Learned estimates of DFT results for materials that may not exist (not calculations):

[ML-r²SCAN+U] MnTe2O5 (Pbcn), at 300 kelvin: median mean free path of heat carriers = 18 nm